Estimates for ideal, clean interfaces

According to ML-r2SCAN+rVV10, Fm-3m Co2FeAl(111) covered by Pm-3m NdHg(111) has a work of separation of 3.11 J/m². At the ML-r2SCAN+rVV10 level, P63/mmc Ti2GaC(0001) on I4/mmm ZrAl3(001) shows a work of separation of 4.01 J/m². According to ML-r2SCAN+rVV10, Fm-3m Ag(111) covered by Pm-3m HoHg(111) has a work of separation of 2.04 J/m². At the ML-r2SCAN+rVV10 level, I4_1md NbP(101) covered by Fm-3m InTe(111) shows a work of separation of 1.44 J/m². At the ML-r2SCAN+rVV10 level, Co(0001) on CaWO4(112) (scheelite structure) (remark: this method failed a lab check: a work of adhesion's change between two substrates) shows a work of separation of 0.83 J/m². At the ML-r2SCAN+rVV10 level, I-4 Ni3P(110) covered by P6_3/mcm Y5Ge3(10-10) shows a work of separation of 2.81 J/m². At the ML-r2SCAN+rVV10 level, Pmc2_1 ScAlN2(010) [wurtzite (10-10)] covered by Pm-3m LiTl(110) (remark: this method failed a lab check: work of separation) shows a work of separation of 1.9 J/m². According to ML-r2SCAN+rVV10, P-3m1 SrMg2Sb2(0001) covered by Im-3m Nb(111) (remark: this method failed a lab check: work of separation) has a work of separation of 2.51 J/m². At the ML-r2SCAN+rVV10 level, P4/mmm FePt(101) covered by Pm-3m HoTl(110) shows a work of separation of 3.06 J/m². At the ML-r2SCAN+rVV10 level, the Ni(111)/TaSi2(11−21) interface (remark: this method has passed no lab check, and failed one on pairs that react) shows a work of separation of 4.46 J/m². According to ML-r2SCAN+rVV10, Fm-3m LaSb(100) covered by P-3m1 Sc2C(01-11) has a work of separation of 1.4 J/m². At the ML-r2SCAN+rVV10 level, P-4m2 Si3Ge(112) [diamond structure (110)] covered by Cmcm ZrSi(010) (remark: this method failed a lab check: work of separation) shows a work of separation of 2.14 J/m².